Machine-learning estimates, not calculations

TiC (Fm-3m), Na migration by the vacancy mechanism, rock-salt, on C's site, paired with a vacancy of C by ML-predicted r2SCAN => migration barrier 4.78 eV
beta-gallium oxide, complex of the Co interstitial and interstitial O (Co<sub>i</sub>–O<sub>i</sub>) by surrogate HSE06 (remark: shallow levels aren't counted) => trap level E<sub>t</sub> − E<sub>v</sub> (2+/1+) 2.2 eV